Within an ML model of the study of adsorption in HSE06+D4 (starting from r2SCAN's structures), Ti2MoRh(110) surface (Fm-3m) is found to have a HSE06+D4 adsorption energy of hydrogen of -1.32 eV. The (11-20) surface of Ni15Ge4O24 (P-3m1) was studied in ML-RPBE, where its E_ads of CO (RPBE) equals -0.93 eV. ScIr2PdB(113) surface (P4/mmm) was studied in ML-RPBE, where its H adsorption energy (RPBE) equals -0.74 eV. Hf6VCo2MoPd2(110) surface (I4/mmm) was studied in ML-RPBE, where its H adsorption energy (RPBE) equals -0.86 eV. Ni3Pt6SiZn2Sb6(111) surface (Cmcm) was studied in ML-RPBE, where its H adsorption energy (RPBE) equals -0.25 eV. Within an ML model of the study of adsorption in HSE06 (starting from r2SCAN's structures), SrGeTeO6(11-22) surface (P312) is found to have a hybrid-DFT (HSE06) adsorption energy for *N of 2.25 eV. Within ML-RPBE, Th2(TiN2)N2(10-10) surface (P-3m1) is found to have a H adsorption energy (RPBE) of -0.53 eV. The (11-1) surface of Lu3U2O10 (C2/m) was studied in ML-r²SCAN, where its r²SCAN adsorption energy of H equals -0.92 eV. Within an ML model of the study of adsorption in HSE06 (starting from r2SCAN+rVV10's structures), SrHf6In2Ag13(11-21) surface (P63/mmc) is found to have a ΔE_ads(H2O) at the HSE06 level of -1.02 eV. Within an ML model of the study of adsorption in HSE06+D4 (starting from r2SCAN's structures), Sr3Au3Al2(110) surface (Cmcm) is found to have a COOH adsorption energy (HSE06+D4) of -1.99 eV. Ti2FeSc3Rh2As2(001) surface (P2/m) was studied in ML-BEEF-vdW, on RPBE's structures, where its ΔE_ads of H* (DFT, BEEF-vdW) equals -0.55 eV. The (102) surface of Mn2Al4GaPt (P4/mmm) was studied in ML-RPBE, where its C adsorption energy (RPBE) equals 2.64 eV. Hg(YF4)F(11-1) surface (C2/c) was studied in ML-r²SCAN, where its r²SCAN adsorption energy of O equals 3.66 eV. AgErP2Se6(0001) surface (R-3) was studied in an ML model of the study of adsorption in HSE06 (starting from r2SCAN+rVV10's structures), where its hybrid-DFT (HSE06) adsorption energy for *H equals 1.31 eV. The (001) surface of ZnIn4Ga (I422) was studied in ML-RPBE, where its E_ads of CO (RPBE) equals 0.00 eV. Within ML-r²SCAN, the (110) surface of CuCdSe2 (I4/m) is found to have an adsorption energy of NH3 calculated with the r²SCAN functional of -0.74 eV. ScNbO4(100) surface (I41/amd) was studied in an ML model of the study of adsorption in HSE06+D4 (starting from r2SCAN's structures), where its NH3 adsorption energy (HSE06+D4) equals -1.14 eV. Within an ML model of the study of adsorption in HSE06 (starting from r2SCAN's structures), SmCrB4(110) surface (Cmmm) is found to have a hybrid-DFT (HSE06) adsorption energy for *N of -1.71 eV. MoPd20Zn2B6(110) surface (F-43m) was studied in an ML model of the study of adsorption in HSE06+D4 (starting from r2SCAN's structures), where its OH adsorption energy (HSE06+D4) equals -0.82 eV. Within ML-BEEF-vdW, on RPBE's structures, TiWMoMn(210) surface (F-43m) is found to have a ΔE_ads of H* (DFT, BEEF-vdW) of -0.78 eV. The (0001) surface of Sc2Fe3Si (P63/mmc) was studied in ML-RPBE, where its S adsorption energy (RPBE) equals -2.82 eV. Within an ML model of the study of adsorption in HSE06 (starting from r2SCAN's structures), the (11-20) surface of PuMo6S8 (R-3) is found to have a hybrid-DFT (HSE06) adsorption energy for *O of 0.41 eV. Within ML-RPBE, FePd4Ga(310) surface (C2/m) is found to have an O adsorption energy (RPBE) of 0.51 eV. Within ML-RPBE, Pd3Hg4(110) surface (P4/mmm) is found to have an E_ads of OH (RPBE) of 0.98 eV. ZnAlO2(01-12) surface (R-3m) was studied in ML-RPBE, where its Cl adsorption energy (RPBE) equals -0.74 eV. Zr3Mn2Ga3(0001) surface (P63/mcm) was studied in ML-BEEF-vdW, on RPBE's structures, where its ΔE_ads of H* (DFT, BEEF-vdW) equals -1.02 eV. Te7CdAl2(100) surface (Amm2) was studied in an ML model of the study of adsorption in HSE06+D4 (starting from r2SCAN+rVV10's structures), where its HSE06+D4 adsorption energy of hydrogen equals 0.37 eV. Within an ML model of the study of adsorption in HSE06 (starting from r2SCAN+rVV10's structures), Cu8Ge3(01-12) surface (R-3c) is found to have a ΔE_ads(CO) at the HSE06 level of -0.73 eV. Within ML-RPBE, the (21-30) surface of Nb2IrGe3 (P63/mmc) is found to have an E_ads of OH (RPBE) of -0.92 eV. CuPAsCa(0001) surface (R3m) was studied in ML-RPBE, where its O adsorption energy (RPBE) equals -0.08 eV. FeCo3Ga2(201) surface (P4/mmm) was studied in ML-r²SCAN, where its r²SCAN adsorption energy of F equals -0.93 eV. Ba2CoSi2O7(11-2) surface (C2/c) was studied in ML-RPBE, where its H adsorption energy (RPBE) equals 0.31 eV.